Values estimated by a neural network for possibly hypothetical materials (not calculations)

## CaSc₄Sb₅ (space group Immm)
ML-r2SCAN+rVV10 results
rigidity modulus: 30.7 GPa

## Zr₅N₄ (space group Cmcm)
ML-DFT (PBEsol) results
resistivity ρ at 300 K: 48 micro-ohm cm